Values estimated by a neural network (not first-principles results)

According to ML-r²SCAN+rVV10, emplectite BiCuS2 (001) with a wurtz-stannite Cu2ZnSiS4 (010) overlayer (remark: this method failed a lab check) has an ideal work of separation (W_sep) of 0.49 J/m².